# ML estimates for possibly hypothetical materials (not first-principles results)

ML-DFT-HSE06 run on La4Ti3Si4O19 [P21, #4], H interstitial (H_i) (remark: further charges may be stable) finished: transition level above valence band (0/-1) = 2.10 eV
ML-DD-RSH-CAM run on Li6Hf2O7 [C2/c], N on O's site (remark: further charges may be stable) finished: transition level above valence band (0/-1) = 3.46 eV
ML-r2SCAN+rVV10 with HSE06 band edges run on Ba2CaAl2P4 [C2/m], Mg on Al's site (remark: further charges may be stable) finished: transition level above valence band (0/-1) = 0.06 eV
ML-r2SCAN with HSE06 band edges run on Y8Mg3BeO16 [P-1, #2], vacant O site (Va_O) (remark: further charges may be stable) finished: transition level above valence band (0/-1) = 5.41 eV
ML-DFT-HSE06 run on Cs4IO5 [I4, #79], N substitutional on O (N_O) (remark: further charges may be stable) finished: transition level above valence band (0/-1) = 2.07 eV
ML-DFT-HSE06 run on BaAg2GeSe4 [I222, #23], N substitutional on Se (N_Se) (remark: further charges may be stable) finished: transition level above valence band (0/-1) = 0.00 eV
ML-DFT-HSE06 run on Ag2SeO3 [P21/c, #14], B substitutional on O (B_O) (remark: further charges may be stable) finished: transition level above valence band (0/-1) = 2.02 eV
ML-r2SCAN+rVV10 with HSE06 band edges run on PbF4 [I4/mmm, #139], Bi substitutional on Pb (Bi_Pb) (remark: further charges may be stable) finished: transition level above valence band (0/-1) = 2.91 eV
ML-DFT-HSE06 run on K2GeSe3 [P-1, #2], Be substitutional on Se (Be_Se) (remark: further charges may be stable) finished: transition level above valence band (0/-1) = 2.11 eV
ML-r2SCAN with HSE06 band edges run on FrCaCl3 [Pnma, #62], vacant Cl site (Va_Cl) (remark: further charges may be stable) finished: transition level above valence band (0/-1) = 6.03 eV
ML-r2SCAN with HSE06 band edges run on SrGeSi3O9 [P-6c2, #188], Pr substitutional on Sr (Pr_Sr) (remark: further charges may be stable; 4f levels left out) finished: transition level above valence band (0/-1) = 5.35 eV
ML-DFT-HSE06 run on InAlSb2 [I-42d], Mg on Al's site (remark: further charges may be stable) finished: transition level above valence band (0/-1) = 0.02 eV